Estimates for ideal, clean interfaces

* P4_12_12 Ti5Si4 (100) with an Immm V3B4 (112) overlayer: ML-r2SCAN+rVV10 work of separation 3.93 J/m²
* P-6m2 NbN(10-10) on P63/mmc Hf(10-11): ML-r2SCAN+rVV10 work of separation 4.12 J/m²
* P6/mmm HfB2 (0001) with a P6_3/mmc Ti2InN (0001) overlayer: ML-r2SCAN+rVV10 work of separation 7.85 J/m²
* Fm-3m YB12 (100) with a P-42_1c Pd4Se (001) overlayer: ML-r2SCAN+rVV10 work of separation 3.7 J/m²
* Pm-3n V3Sb (110) with a Pm-3m Ni3Si (110) overlayer: ML-r2SCAN+rVV10 work of separation 6.29 J/m²
* P6_3/mmc CaIn2P2 (10-10) with a Pnma SnS (100) overlayer: ML-r2SCAN+rVV10 work of separation 0.46 J/m²
* Fd-3m ZrW2(111) on Pm-3m ZrIr3(111): ML-r2SCAN+rVV10 work of separation 5.86 J/m²
* Im-3m Li (110) with a Pm-3m TiIr3 (100) overlayer: ML-r2SCAN+rVV10 work of separation 3.26 J/m²
* Sr (111)–zinc blende-structured SiC (110) interface: ML-r2SCAN+rVV10 (remark: this method failed its lab check) work of separation 2.01 J/m²
* Pnma ZrPtGe (101) with a P4/mmm TiAl (101) overlayer: ML-r2SCAN+rVV10 work of separation 3.39 J/m²
* I4_1/amd BaCu2O2 (100) with a P-3m1 Ba5Ta4O15 (0001) overlayer: ML-r2SCAN+rVV10 work of separation 1 J/m²
* Pm-3m YZn (110) with a Fm-3m Au (100) overlayer: ML-r2SCAN+rVV10 work of separation 3.33 J/m²
* R-3m SrZrN2 (10-14) with a Fm-3m Cu (110) overlayer: ML-r2SCAN+rVV10 (remark: this method failed a lab check: work of separation) work of separation 1.99 J/m²
* Pn-3m Cu2O(111) on P-3m1 CaO2H2(0001): ML-r2SCAN+rVV10 work of separation 0.4 J/m²
* P63/mmc NbSe2(0001) on Pnma LaYO3(001): ML-r2SCAN+rVV10 (remark: this method failed a lab check: work of separation) work of separation 0.75 J/m²
* R-3m Bi(0001) on Pna21 BeSiN2(100): ML-r2SCAN+rVV10 (remark: this method failed a lab check: work of separation) work of separation 0.7 J/m²
* P-3m1 Ta2C (01-11) with a Pm-3m LaMg (100) overlayer: ML-r2SCAN+rVV10 work of separation 2.23 J/m²
* Tl(0001) on Sc-ended ScB2(11−21) (aluminium diboride structure): ML-r2SCAN+rVV10 (remark: this method has passed no lab check, and failed one on pairs that react) work of separation 1.3 J/m²
* Pm-3m BaNbO3 (100) with a Pnma FeB (210) overlayer: ML-r2SCAN+rVV10 work of separation 2.49 J/m²
* P4_2/nmc HgI2 (001) with a Pnma NiSi (001) overlayer: ML-r2SCAN+rVV10 (remark: this method failed a lab check: work of separation) work of separation 0.6 J/m²
* R-3 NaBiO3 (0001) with a Fd-3m ScNi2 (111) overlayer: ML-r2SCAN+rVV10 (remark: this method failed a lab check: work of separation) work of separation 5.25 J/m²
* C2/c MgGeO3 (110) with a P3_121 Se (10-10) overlayer: ML-r2SCAN+rVV10 work of separation 0.34 J/m²
* P6_3mc CdBr2 (0001) [4H polytype] with a Pnnm Ti2Se (010) overlayer: ML-r2SCAN+rVV10 (remark: this method failed a lab check: work of separation) work of separation 0.87 J/m²
* P4_2/nmc Nb4O5 (100) with a Pm-3m LaSn3 (110) overlayer: ML-r2SCAN+rVV10 work of separation 3.02 J/m²